Note: every value here is a machine-learned estimate of the named method's result; none was calculated or measured. Some random noise has been added.

Property: minimum segregation energy (interface minus semiconductor interior, at the most favourable site); system: the OsB2/Ge(001) heterointerface hosting the Be-on-Ge substitution (remark: an idealized interface); estimated r2SCAN value: -0.5 eV.
For the segregation energy (final minus initial energy as the dopant leaves the semiconductor interior for the best interface site) for one Zr atom in an interstitial position at the interface of Si(001) with an overlayer of Sc3Si5 (remark: an idealized interface), the estimated r2SCAN value is about -1.5 eV.
The segregation energy per atom (most stable interface position minus a position inside the semiconductor) obtained with estimated r2SCAN for Ti3Cu4 on Si(001) with the Au_i defect at the interface (remark: an idealized interface) is -2.9 eV.
For the Hf_i defect at the boundary between Si(001) and a film of Sn (remark: an idealized interface), we find the estimated r2SCAN interface segregation energy (referenced to the dopant inside the semiconductor, negative if the best interface site attracts it) to be -2.3 eV.
With estimated r2SCAN, the minimum segregation energy (interface minus semiconductor interior, at the most favourable site) for interstitial Li in the interfacial region of amorphous HfO2/Ge(001) (remark: an idealized interface; a learned potential made the glass) is -2.72 eV.
In the case of the P_Si substitutional defect at the SrSi/SiGe(110) interface (remark: an idealized interface), the best-site segregation energy from estimated r2SCAN is -1.60 eV.
Using estimated r2SCAN, we find that the interface segregation energy (lowest-energy interface site minus semiconductor bulk site) for interstitial Cu at the interface that Si(001) forms with RhSi (FeSi type) (remark: an idealized interface) is -1.8 eV.
Density functional theory with estimated r2SCAN puts the minimum segregation energy (interface minus semiconductor interior, at the most favourable site) for one H atom in an interstitial position at the interface between Y and SiGe(001) (remark: an idealized interface) at -1.6 eV.
Using estimated r2SCAN, we find that the segregation energy (negative when the best interface site is more stable than a site inside the semiconductor) for Ag at an interstitial site at an interface site in the amorphous Ga0.9Al0.1O1.5/Si(001) stack (remark: an idealized interface; a learned potential made the glass) is about -1.52 eV.
When a substitutional Te atom sitting between the Ta3Au film and the Si(110) surface (remark: an idealized interface) is treated with estimated r2SCAN, the interface segregation energy (lowest-energy interface site minus semiconductor bulk site) is -1.94 eV.
With the estimated r2SCAN functional, the energy of segregation (dopant at the optimal interface site minus dopant in the semiconductor) for substitutional Te where Y2Au (relaxed from COD 2018284) meets Si(110) (remark: an idealized interface) works out to -2.9 eV.
Modelling the amorphous Al0.6Si0.4O1.7/Si(001) heterointerface hosting the Ga-on-Si substitution (remark: an idealized interface; a learned potential made the glass) with estimated r2SCAN, one finds that the segregation energy (best interface site versus semiconductor bulk, negative values favour pile-up) is 0.8 eV.
Result for H at an interstitial site at the interface that SiGe(001) forms with amorphous Dy0.9Si0.1O1.55 (remark: an idealized interface; a learned potential made the glass), estimated r2SCAN level, segregation energy (final minus initial energy as the dopant leaves the semiconductor interior for the best interface site): -2.67 eV.
Based on estimated r2SCAN, the dopant segregation energy (positive if the dopant prefers the semiconductor interior to every interface site) for the Cu_i defect at the Si(111) face beneath a layer of Gd5Si3 (relaxed from COD 1533596) (remark: an idealized interface) is estimated at -1.6 eV.
